# Learned estimates of DFT results for materials that may not exist (not simulated directly)

Calculations on Y2Ga2SeS3 [P3m1] with ML-r²SCAN+rVV10 yield a specific heat capacity at constant volume cV (T = 298 K) of 0.38 kJ/(kg K).
Calculations on cubic PtSnTe [P2_13] with ML-r²SCAN shifted to the HSE06 gap with spin–orbit coupling yield an estimated absorption onset energy minus bandgap of 0.28 eV.
Calculations on orthorhombic La4Sc3Ti9Zn5 [Imm2] with ML-r²SCAN yield a Re(ε) at 633 nm of -4.
With ML-r²SCAN, we obtain for tetragonal VPtIn2 [P4/mmm] a reflectivity for light of wavelength 550 nm of 53 %.
With ML-r²SCAN, against HSE06's band edges, we obtain for the silver interstitial in orthorhombic AlTaO4 [Pbcn] a deepest defect transition level, from the nearer of the VBM and CBM of 1.6 eV.
With ML-r²SCAN+rVV10, we obtain for P63/mmc Nd(0001) on Fd-3m ScNi2(111) a contact potential Vc of -1.3 eV.
With ML-r²SCAN+rVV10, we obtain for tetragonal Cs2MgBr4 [I4/mmm] a single-crystal elastic constant C66 of 12 GPa.
With ML-r²SCAN, we obtain for Ca7NbSi2N9 [P21/m] an amorphous limit of the lattice thermal conductivity of 1.6 W/mK.
With ML-r²SCAN, we obtain for rhombohedral Ca3Pd7Sn2 [R-3m] a ΘD of 263 K.
With ML-r²SCAN, we obtain for orthorhombic CaLaAlO4 [Cmcm] (T/K = 300) an upper cut-off frequency enclosing 90% of the integrated spectral thermal conductivity κ(ω) of 417 cm^-1.
With ML-r²SCAN, we obtain for orthorhombic Sc2Zr5Al [Amm2] an imaginary part of the dielectric constant due to interband transitions at 2 eV of 22.
Calculations on orthorhombic HfZr3Ir2 [Pmc2_1] with ML-r²SCAN yield a position of the lowest plasmon resonance of 15 eV.